# Surrogate-model predictions for possibly hypothetical materials

Within ML-HSE, LiBa(SO4)F in P-1 is found to have an electronic part of the relative permittivity (ε$_{el}$) of 2.40.
orthorhombic K$_{2}$NaFeO$_{3}$ in Cmme was studied in ML-r²SCAN+U and HSE06, where its electronic part of the relative permittivity (ε$_{el}$) equals 2.99.
Within ML-r²SCAN, monoclinic Sr$_{4}$Tm$_{3}$Al$_{3}$Sb$_{2}$O$_{16}$ in P2$_{1}$ is found to have an optical dielectric constant calculated with r2SCAN of 3.75.
Within ML-HSE, cubic Cs$_{2}$Mg$_{3}$SnGeS$_{8}$ in F$\bar{4}$3m is found to have an electronic part of the relative permittivity (ε$_{el}$) of 4.23.
rhombohedral LiNdH$_{10}$C$_{6}$S$_{4}$ in R$\bar{3}$m was studied in ML-r²SCAN, where its optical dielectric constant calculated with r2SCAN equals 3.24.
orthorhombic CuMgPdO$_{4}$ in Imma was studied in ML-r²SCAN, where its optical dielectric constant calculated with r2SCAN equals 6.56.
Within ML-r²SCAN, triclinic LaSn$_{2}$BSb$_{2}$O$_{12}$ in P$\bar{1}$ is found to have an electronic part of the relative permittivity (ε$_{el}$) of 3.75.
Within ML-r²SCAN, Y4SiO8 in Pnma is found to have an electronic part of the relative permittivity (ε$_{el}$) of 3.63.